Machine-learning estimates, not calculations

At the ML-predicted r²SCAN+rVV10 level, P42/mnm CrO2(110) on I4/m Ba2CaWO6(110) (remark: this method failed a lab check: work of separation) shows a work of separation (WoS) of 1.81 J/m².
According to ML-predicted r²SCAN+rVV10, YAg(100) on an Al(100) substrate has a work of separation (WoS) of 2.53 J/m².